GaAs (100) contacted by IrTe₂ was studied in ML-r2SCAN, where its interfacial energy γ equals 0.71 J/m².
Within ML-HSE06 + SOC, the In₀.₄₃₇₅Al₀.₁₈₇₅Ga₀.₃₇₅As/Al₀.₈₇₅Ga₀.₁₂₅As₀.₅Sb₀.₅ heterojunction on a (001) Al₀.₅₆₂₅Ga₀.₄₃₇₅Sb substrate (remark: this method failed a lab check) is found to have a barrier height for electrons going from In₀.₄₃₇₅Al₀.₁₈₇₅Ga₀.₃₇₅As to Al₀.₈₇₅Ga₀.₁₂₅As₀.₅Sb₀.₅ of 0.79 eV.
Within ML-r²SCAN+rVV10, Pnma Ru2Si(010) on R3m GeTe(11-20) (remark: this method failed a lab check) is found to have a work of separation of 2.31 J/m².
Within ML-r²SCAN with HSE06 band edges, the point defect Na(Hg) in tetragonal Na₂HgSnS₄ [No. 82] (at the allowed chemical potentials that minimize its formation energy) (remark: further charges may be stable) is found to have a defect formation energy at mid-gap of 0.61 eV.
Within ML-r2SCAN, trigonal CsAgSbRhS₄ [No. 156] is found to have an effective mass (holes) of 1.61 m_e.
Within ML-HSE06, triclinic Na₅Co₃F₁₂ [No. 2] is found to have an estimated band gap Eg of 1.29 eV.
orthorhombic Eu₁₄Si₁₁N₆ [No. 59] was studied in ML-r²SCAN+rVV10, where its bulk modulus K equals 68 GPa.
Within ML-r²SCAN+rVV10, NaPaSe2S [Cmcm] is found to have an estimated band gap Eg of 1.12 eV.
Within ML-r2SCAN, Pd on top of amorphous HfSiO₄, with 2 O/nm² at the interface (remark: a learned potential made the glass; this method failed a lab check) is found to have a gate electrode EWF of 5.73 eV.
an orthorhombic Sr₃Sn₂O₇ (100)/cubic Cu₃TaTe₄ (110) stack, coincidence cell 2 was studied in ML-r²SCAN+rVV10 with HSE06 band edges, where its barrier height for holes going from Sr₃Sn₂O₇ to Cu₃TaTe₄ equals -1.95 eV.
P63/mmc BN(0001) on R-3m Bi2Se3(0001) was studied in ML-r²SCAN+rVV10 with HSE06 band edges, where its barrier height for holes going from BN to Bi₂Se₃ equals -0.86 eV.
a cubic TiCoSb (100)/tetragonal CuInSe₂ (110) stack, coincidence cell 2 was studied in ML-r²SCAN+rVV10 with HSE06 band edges, where its barrier height for holes going from TiCoSb to CuInSe₂ equals 0.01 eV.
Within ML-r2SCAN, Y3NiIn5 [P-62m] is found to have a bulk modulus K of 75 GPa.
Within ML-HSE06 + SOC, AlN/In0.125Al0.75Ga0.125N on Al0.5625Ga0.4375N(0001) (remark: this method failed a lab check) is found to have a barrier height for electrons going from AlN to In₀.₁₂₅Al₀.₇₅Ga₀.₁₂₅N of -1.00 eV.
a (100)-oriented orthorhombic Sr₄B₂ON₄ surface [No. 64] (from the bulk band edges) was studied in ML-HSE06, where its ionization potential equals 3.49 eV.
rhombohedral La₂MgMn₂Si₅Ge₂N₁₄ [No. 166] was studied in ML-r²SCAN+rVV10, where its effective mass (holes) equals 2.94 m_e.
Ta5Bi4 [I4/m] was studied in ML-PBEsol + SOC, where its electron-phonon resistivity at 300 K equals 59 micro-ohm cm.
Within ML-HSE06, tetragonal ScZr₃CON₂ [No. 115] is found to have an estimated band gap Eg of 0.00 eV.
monoclinic MgV₂Rh₃Sb₃ [No. 9] was studied in ML-r2SCAN, where its effective mass (holes) equals 2.07 m_e.
the In₀.₁₈₇₅Ga₀.₈₁₂₅As₀.₆₈₇₅Sb₀.₃₁₂₅/In₀.₆₈₇₅Ga₀.₃₁₂₅As₀.₃₁₂₅P₀.₆₈₇₅ heterojunction on a (001) GaSb substrate was studied in ML-HSE06 + SOC (remark: this method failed a lab check), where its barrier height for holes going from In₀.₁₈₇₅Ga₀.₈₁₂₅As₀.₆₈₇₅Sb₀.₃₁₂₅ to In₀.₆₈₇₅Ga₀.₃₁₂₅As₀.₃₁₂₅P₀.₆₈₇₅ equals 0.41 eV.
The point defect O(Ga) in β-AgGaO₂ (at the allowed chemical potentials that minimize its formation energy) was studied in ML-r²SCAN with HSE06 band edges (remark: further charges may be stable), where its defect formation energy at mid-gap equals 4.55 eV.
Within ML-r²SCAN+rVV10, the (110) surface of Ba2PuS6 [P42/nmc] (from the bulk band edges) is found to have an ionization potential of 4.56 eV.
Within an ML model of the study of a defect (r²SCAN+rVV10, against HSE06's band edges), the point defect Si(P) in tetragonal AgPS₃ [No. 136] (remark: further charges may be stable) is found to have a ΔEf of the defect at midgap under optimal growth conditions for its formation of 0.24 eV.
Within ML-r²SCAN+rVV10, a (111)-oriented monoclinic InGaBr₃ surface [No. 14] is found to have an E_surf of 0.18 J/m².
amorphous As26Se74 was studied in ML-r²SCAN+rVV10 (remark: a learned potential made the glass), where its modulus of elasticity in tension equals 13.3 GPa.
Within ML-r²SCAN+rVV10, a (102)-oriented tetragonal Be₂SiO₄ surface [No. 111] is found to have an ionization potential of 7.58 eV.
Pb2OF2 [P42/nmc] was studied in ML-r2SCAN, where its optical dielectric constant equals 3.86.
O-terminated diamond (100) contacted by YH₂ was studied in ML-r2SCAN, where its interfacial energy γ equals -5.82 J/m².
a-Si₁₉.₉Al₅.₆Ti₅.₂La₄.₂O₆₅ was studied in ML-r²SCAN+rVV10 (remark: a learned potential made the glass), where its formation energy per atom (E_form) equals -3.15 eV atom⁻¹.
Within ML-r²SCAN+rVV10, Cr (110)/B-terminated VB₂ (0001) (remark: this method failed a lab check) is found to have a work of separation of 5.18 J/m².
Within ML-r2SCAN, tetragonal NiBe₂ [No. 88] is found to have a plasma energy ħω_p of 4.02 eV.
The (100) surface of Rb2TeCl6 [P4/mnc] (from the bulk band edges) was studied in ML-HSE06, where its ionization potential equals 6.54 eV.